# Properties predicted by machine learning for known or invented materials (not simulated directly)

LiSbS2 (C2/m) by ML-r2SCAN+rVV10 => hole mass 0.28 m_e
Ag3PS4 (Pmn21), Ag vacancy by ML-HSE06 hybrid DFT (remark: further charges may be stable) => transition level above valence band (0/-1) 0.1 eV